Estimated by a model fitted to DFT

Crystal  Functional  Remark  Work of separation [J/m²]
CuS2(100) grown on LuMg(100)  estimated r2SCAN+rVV10  -  5.57
SrRuO3(100) grown on LaInO3(100)  estimated r2SCAN+rVV10  this method failed a lab check: work of separation  3.02
Pbcn W2C(101) on I4/mcm CoSn2(100)  estimated r2SCAN+rVV10  -  2.9
F-43m NiMnSb(110) on P4/nmm AgLaOS(102)  estimated r2SCAN+rVV10  this method failed a lab check: work of separation  1.51